Surrogate-model predictions

Formula, Functional, Remark, Work of separation [J/m²]
Im-3m Nb(110) on Pnma TaVO5(010), ML-predicted r²SCAN+rVV10, this method failed a lab check: work of separation, 2.29
yttrium disilicate (111)/gold(001) interface, ML-predicted r²SCAN+rVV10, this method failed a lab check: a work of adhesion's change between two substrates, 0.68
dititanium carbide (100) (Fd-3m)/sodium chloride (100) (Fm-3m) interface, ML-predicted r²SCAN+rVV10, this method failed a lab check: work of separation, 0.5
dicobalt boride (211) (I4/mcm)/copper indium diselenide (101) (I-42d) interface, ML-predicted r²SCAN+rVV10, this method failed a lab check: work of separation, 1.6
Fm-3m Ag(100) on I4/mmm SrGa4(103), ML-predicted r²SCAN+rVV10, -, 1.62
Fm-3m NbN(100) on I4/mmm ZrAl3(001), ML-predicted r²SCAN+rVV10, -, 2.24
copper(100) (Fm-3m)/Y3Ge5(001) (Fdd2) interface, ML-predicted r²SCAN+rVV10, -, 2.36
titanium disilicide (111) (Fddd)/magnesium diboride (10-11) (P6/mmm) interface, ML-predicted r²SCAN+rVV10, -, 2.1
aluminum diboride (10-11) (P6/mmm)/iron diarsenide (010) (Pnnm) interface, ML-predicted r²SCAN+rVV10, this method failed a lab check: work of separation, 1.45
SrSn(001) (Cmcm)/Cs2P3(001) (Fmmm) interface, ML-predicted r²SCAN+rVV10, this method failed a lab check: work of separation, 0.22
Pm-3m ZrRh3(100) on I-4 Ti3Ge(110), ML-predicted r²SCAN+rVV10, -, 4.72
platinum diselenide (0001) (P-3m1)/VRh3(100) (Pm-3m) interface, ML-predicted r²SCAN+rVV10, -, 2.26